Machine-learning estimates, not calculations

compound, space group, system, method, remark, charge-state transition level (0/-1) referenced to the VBM [eV]
HfZrO₄ (hafnium zirconate), No. 7, "Zn substitutional on Hf adjacent to a Sc substitutional on Hf, compositionally ordered alloy", estimated HSE06 hybrid DFT, shallow levels aren't counted, 0.99